Surrogate-model predictions

crystal & symmetry & system & functional & migration barrier [eV] \\
\hline
Cu & - & diffusion of the La$_{\mathrm{Cu}}$-V$_{\mathrm{Cu}}$ complex & surrogate r2SCAN meta-GGA & 1.31 \\
ZnTe & - & diffusion of the Fe$_{\mathrm{Zn}}$-V$_{\mathrm{Zn}}$ complex, charge state -2 & ML-r2SCAN meta-GGA & 1.34 \\
zircon-type HfSiO$_4$ & I4$_1$/amd, tetragonal & Fe hopping between interstitial positions, charge state +2 & ML-predicted r2SCAN meta-GGA & 0.55 \\
CdTe & - & Hf hopping between interstitial positions, charge state 0 & ML-r2SCAN meta-GGA & 1.01 \\
rutile GeO$_2$ & P4$_2$/mnm, tetragonal & Co hopping between interstitial positions, charge state +2 & ML-HSE06 hybrid DFT & 0.5 \\
Y3Al5O12 & Ia-3d & Sn migration by the interstitial mechanism, garnet, charge 0 & ML-r2SCAN meta-GGA & 0.68 \\
GaP & F-43m & S migration by the interstitial mechanism, zinc-blende, charge -2 & surrogate r2SCAN meta-GGA & 1.2 \\
monoclinic ZrO$_2$ & P2$_1$/c, monoclinic & diffusion of the Al$_{\mathrm{Zr}}$-V$_{\mathrm{Zr}}$ complex, charge state -5 & ML-predicted HSE06 hybrid DFT & 2.3 \\
GaAs & - & Hf hopping between interstitial positions, charge state +1 & ML-estimated HSE06 hybrid DFT & 2.08 \\
SiC & P63mc & Cu migration by the vacancy mechanism, 4H, on Si's site, paired with a vacancy of Si, charge -2 & estimated r2SCAN meta-GGA & 3.24 \\
Si & - & diffusion of the Li$_{\mathrm{Si}}$-V$_{\mathrm{Si}}$ complex, charge state +1 & estimated HSE06 hybrid DFT & 1.52 \\
AlN & - & Mn hopping between interstitial positions, charge state 0 & estimated HSE06 hybrid DFT & 1.22 \\
BAs & F-43m & Be migration by the interstitial mechanism, zinc-blende, charge +2 & ML-estimated r2SCAN meta-GGA & 1.11 \\
anatase TiO$_2$ & I4$_1$/amd, tetragonal & diffusion of the As$_{\mathrm{O}}$-V$_{\mathrm{O}}$ complex, charge state +1 & ML-HSE06 hybrid DFT & 2.26 \\
ZnSe & - & Sb hopping between interstitial positions, charge state +1 & ML-estimated r2SCAN meta-GGA & 0.72 \\
bulk 2H-WSe$_2$ & P6$_3$/mmc, hexagonal & Br hopping between interstitial positions, charge state +1 & ML-r2SCAN meta-GGA & 0.9 \\
fluorite-type CaF$_2$ & Fm-3m, cubic & Co hopping between interstitial positions, charge state +3 & ML-predicted HSE06 hybrid DFT & 2.46 \\
orthorhombic YF$_3$ & Pnma, orthorhombic & Cr hopping between interstitial positions, charge state +3 & ML-r2SCAN meta-GGA & 1.81 \\
Y2O3 & Ia-3 & B migration by the interstitial mechanism, bixbyite, charge +3 & estimated r2SCAN meta-GGA & 2 \\
InGaAs2 & P-4m2 & Fe migration by the interstitial mechanism, ordered zinc-blende, charge 0 & estimated r2SCAN meta-GGA & 0.33 \\
rocksalt TiC & Fm-3m, cubic & diffusion of the Ta$_{\mathrm{Ti}}$-V$_{\mathrm{Ti}}$ complex & ML-predicted r2SCAN meta-GGA & 5.53 \\
ZnS & F-43m & Se migration by the interstitial mechanism, zinc-blende, charge -2 & ML-r2SCAN meta-GGA & 0.93 \\
tetragonal SnO & P4/nmm, tetragonal & Mo hopping between interstitial positions, charge state +3 & surrogate r2SCAN meta-GGA & 1.16 \\
orthorhombic Si$_2$N$_2$O & Cmc2$_1$, orthorhombic & Lu hopping between interstitial positions, charge state +3 & ML-predicted r2SCAN meta-GGA & 1.24 \\
AlAs & - & Si hopping between interstitial positions, charge state 0 & ML-HSE06 hybrid DFT & 0.94 \\
InP & - & Pt hopping between interstitial positions, charge state 0 & ML-predicted HSE06 hybrid DFT & 0.74 \\
rhombohedral YOF & R-3m, rhombohedral & Pd hopping between interstitial positions, charge state 0 & estimated r2SCAN meta-GGA & 1.39 \\
bixbyite Sc$_2$O$_3$ & Ia-3, cubic & diffusion of the As$_{\mathrm{O}}$-V$_{\mathrm{O}}$ complex, charge state +1 & ML-estimated r2SCAN meta-GGA & 2.4 \\
LaAlO3 & R-3c & B migration by the interstitial mechanism, rhombohedral, charge +1 & ML-predicted r2SCAN meta-GGA & 1.51 \\
HfO2 & P21/c & Mn migration by the interstitial mechanism, monoclinic, charge 0 & estimated HSE06 hybrid DFT & 2.64 \\
ZnO & P63mc & Fe migration by the vacancy mechanism, wurtzite, on Zn's site, paired with a vacancy of Zn, charge 0 & ML-predicted HSE06 hybrid DFT & 1.3 \\
wurtzite BeO & P6$_3$mc, hexagonal & diffusion of the Na$_{\mathrm{Be}}$-V$_{\mathrm{Be}}$ complex, charge state -3 & estimated HSE06 hybrid DFT & 2.51 \\